Machine-learning estimates, not calculations

compound, functional, work of separation [J/m²]
AgCl(110) [Fm-3m] covered by AlInN2(100) [Pmc21] [wurtzite (11-20)], surrogate r²SCAN+rVV10, 1.36